Within ML-r²SCAN+rVV10 with HSE06 band edges, R-3m CuCrO2(01-12) on I-42d CuGaSe2(101) is found to have a valence band step from CuGaSe2 to CuCrO2 of -0.77 eV.
amorphous Si46Sc38La16 oxide was studied in ML-HSE06 hybrid DFT (remark: a learned potential made the glass), where its predicted band gap including tail states equals 5.64 eV.
Within ML-r2SCAN meta-GGA, crystalline Hf3TaN4 deposited on HfSiO4 (remark: a learned potential made the glass) is found to have a work of separation W_sep without relaxation of 0.74 J/m².
the Ru(Ta) alloy at 550 K was studied in ML-r2SCAN meta-GGA, where its intergranular segregation free energy equals -0.26 eV.
HfTiSbP (10-14) [P-3m1] was studied in ML-r²SCAN+rVV10, where its surface energy σ equals 1.56 J/m².
NbFeB2 (001) [Pnma] was studied in ML-r2SCAN meta-GGA, where its surface energy σ equals 2.88 J/m².
Within ML-r2SCAN meta-GGA, MoNb deposited on HfSiO4 (remark: a learned potential made the glass) is found to have a work of separation W_sep without relaxation of 1.87 J/m².
Bi3In5 [Cmcm] was studied in ML-r²SCAN+rVV10, where its modulus of rigidity equals 9.6 GPa.